Approximate values: calculated results with some random noise added.

Approximate HSE06 binding energy (neutral pair from neutral constituents, > 0 is attractive) for Al on Hf's site next to Ta on Hf's site in HfO2 (Pca21): about 4.17 eV.
We report the approximate HSE06 binding energy (neutral pair from neutral constituents, > 0 is attractive) for Sc on Zr's site next to Sc on Zr's site in monoclinic ZrO2 (P21/c) as 1.22 eV.
Going by approximate HSE06, the binding energy (neutral pair from neutral constituents, > 0 is attractive) for N on O's site next to interstitial H in α-quartz SiO2 (P3221) should be 5.8 eV.
The approximate HSE06 data give the binding energy (neutral pair from neutral constituents, > 0 is attractive) for the Y–La complex (Y_Zr–La_Hf) in ordered Hf₀.₅Zr₀.₅O₂ (Pc, ordered alloy) as 0.74 eV.
Approximate HSE06 puts the binding energy (neutral pair from neutral constituents, > 0 is attractive) for the C–Al complex (C_Si–Al_Si) in β-Si₃N₄ at about 0.4 eV.
[approximate HSE06] The binding energy (neutral pair from neutral constituents, > 0 is attractive) for N on O's site next to Sn on Ga's site in InGaZnO4 (P2/m, an ordered alloy) is about 2.17 eV.
Using approximate HSE06, we find that the binding energy (neutral pair from neutral constituents, > 0 is attractive) for As on B's site next to As on B's site in cubic BAs (F-43m) is 0.72 eV.
The approximate HSE06 number for the binding energy (neutral pair from neutral constituents, > 0 is attractive) of the Mg–Mg complex (Mg_In–Mg_In) in InP (remark: the host may rearrange around Mg_In–Mg_In(0)) is -0.55 eV.
Within the approximate HSE06 approximation, the binding energy (neutral pair from neutral constituents, > 0 is attractive) for the F–Si complex (Fᵢ–Si_Hf) in monoclinic HfO₂ (P2₁/c) (remark: the host may rearrange around Si_Hf–F_i(0); Si_Hf–F_i can rearrange into a lower defect; the host may rearrange around F_i(0); F_i can rearrange into a lower defect) takes the value about 1.00 eV.
The approximate HSE06 number for the binding energy (neutral pair from neutral constituents, > 0 is attractive) of the O–N complex (Oᵢ–N_Si) in Si is about 0.1 eV.
Result for the S–As complex (S_O–As_Si) in quartz (SiO₂) (P3₂21), approximate HSE06 level, binding energy (neutral pair from neutral constituents, > 0 is attractive): about 1.76 eV.
Based on approximate HSE06, the binding energy (neutral pair from neutral constituents, > 0 is attractive) for the vacancy–La complex (V_Al–La_Al) in alpha-Al₂O₃ (R3̄c) (remark: La_Al–v_Al(0) can rearrange into a lower defect; the host may rearrange around La_Al–v_Al(0); La_Al–v_Al can rearrange into a lower defect; v_Al can rearrange into a lower defect) is estimated at about 2.3 eV.
For the F–F complex (Fᵢ–Fᵢ) in alpha-quartz SiO₂ (P3₂21) (remark: the host may rearrange around F_i–F_i(0); F_i can rearrange into a lower defect), the approximate HSE06 binding energy (neutral pair from neutral constituents, > 0 is attractive) is about 2.79 eV.
Approximate HSE06 binding energy (neutral pair from neutral constituents, > 0 is attractive) for the vacancy–Y complex (V_N–Y_Al) in AlN: 1.89 eV.
We consider the vacancy–Al complex (V_N–Al_Si) in sinoite (Si₂N₂O) (remark: Al_Si–v_N can rearrange into a lower defect; v_N(0) can rearrange into a lower defect; v_N can rearrange into a lower defect), for which the approximate HSE06 binding energy (neutral pair from neutral constituents, > 0 is attractive) is about 4.41 eV.
